1. PtPd$_3$ (space group Cmmm), one platinum and one palladium atom with their lattice sites swapped, charge: 0: ML-r²SCAN E$_f$ (close antisite pair) 0.09 eV
2. Pb in Pt at 700 K: ML-r²SCAN grain-boundary segregation free energy ΔG$_{seg}$ -0.56 eV
3. crystalline V$_3$Ta/amorphous ZrO$_2$ interface: ML-r²SCAN (remark: a learned potential made the glass) unrelaxed W$_{sep}$ 4.06 J m⁻²
4. Si$_{0.25}$Ge$_{0.75}$/Si$_{0.59375}$Ge$_{0.40625}$ heterostructure grown on Si(001): ML-HSE06 + spin-orbit coupling (remark: this method failed a lab check) valence band offset (Si$_{0.25}$Ge$_{0.75}$ relative to Si$_{0.59375}$Ge$_{0.40625}$) 0.36 eV
5. crystalline WZrN$_2$/amorphous ZrO$_2$ interface, with 7 interfacial O atoms per nm²: ML-r²SCAN (remark: a learned potential made the glass; this method failed a lab check) WF_eff 4.42 eV
6. Hf3TaRu4 (space group P4/mmm), neutral Ru vacancy, Ru-rich: ML-r²SCAN defect formation energy 2.05 eV
7. amorphous As20Sb13Se67: ML-r2SCAN+D3 (remark: a learned potential made the glass) energy of formation -0.04 eV atom⁻¹
8. SrO (110)–Fe (110) interface: ML-r2SCAN+rVV10 with HSE06 band edges E$_c$ − E$_F$ at the interface 1.22 eV
9. AlAs$_{0.1875}$Sb$_{0.8125}$/Al$_{0.5625}$Ga$_{0.4375}$Sb heterostructure grown on GaSb(001): ML-HSE06 + spin-orbit coupling (remark: this method failed a lab check) conduction band offset (Al$_{0.5625}$Ga$_{0.4375}$Sb relative to AlAs$_{0.1875}$Sb$_{0.8125}$) 0.09 eV
10. Mo$_4$WMg$_5$Sr$_{10}$O$_{30}$ (space group P-1): ML-r2SCAN, quasi-harmonic to first order α$_V$/3 at room temperature (r2SCAN) 10.5 10⁻⁶/K
11. AuSc$_2$Se (023) surface (space group Cmcm): ML-r2SCAN+rVV10 surface energy per unit area 1.09 J m⁻²
12. amorphous 93.6SiO$_2$·6.4Sc$_2$O$_3$: ML-r²SCAN (remark: a learned potential made the glass) low-frequency dielectric constant 4.61
13. Fe$_4$Ge$_2$Te$_4$S$_3$ (space group P4$_2$/m), temperature: 300: ML-r2SCAN+rVV10 isotope-pure κ$_{ph}$ at room temperature, averaged over directions (BTE, r2SCAN) 2.15 W/m·K
14. Mg$_{15}$SrSe$_8$S$_8$ (space group Fmm2): ML-r²SCAN estimated band-gap energy 3.29 eV
15. RhSb on Ge (110): ML-r2SCAN with HSE06 band edges (remark: this method failed a lab check) E$_c$ − E$_F$ at the interface 0.64 eV
16. AlGaAs$_2$ with an amorphous La$_{0.7}$B$_{0.3}$O$_{1.5}$ overlayer: ML-r2SCAN with hybrid band edges (remark: a learned potential made the glass; this method failed a lab check) conduction-band offset ΔE$_c$ (La$_{0.7}$B$_{0.3}$O$_{1.5}$ minus AlGaAs$_2$) 1.63 eV
17. Zn$_4$AlMn$_5$Ta$_2$ (space group P-1): ML-r2SCAN, from the Fermi surface mean plasma frequency 1.94 eV
18. amorphous As$_7$Te$_{50}$S$_{43}$: ML-r2SCAN+rVV10 (remark: a learned potential made the glass) density ρ 4.42 g/cm^3
19. SrMg$_2$As$_2$ (0001) [P-3m1] with an Ag$_2$ZnSnS$_4$ (001) [I-42m] overlayer: ML-r2SCAN+rVV10 (remark: this method failed a lab check) interface separation energy 0.98 J m⁻²
20. Al$_2$Te$_5$ (20-1) surface (space group C2/m), from the bulk band edges: ML-HSE ionization potential (IP) 5.13 eV
21. YSeBr (space group Pmmn): ML-r²SCAN compression modulus 17.8 GPa
22. Ni$_3$Si on InAs (110): ML-r²SCAN γ$_{int}$ 1.26 J m⁻²
23. Zn$_{0.4375}$Cd$_{0.5625}$Se/Al$_{0.25}$Ga$_{0.75}$As$_{0.5}$Sb$_{0.5}$ heterostructure grown on InP(001): ML-HSE06 + spin-orbit coupling (remark: this method failed a lab check) valence band offset (Zn$_{0.4375}$Cd$_{0.5625}$Se relative to Al$_{0.25}$Ga$_{0.75}$As$_{0.5}$Sb$_{0.5}$) -1.16 eV
24. Ru$_4$V$_6$Al$_3$TaZr$_6$ (space group Pmc2$_1$): ML-r²SCAN shear modulus G 65 GPa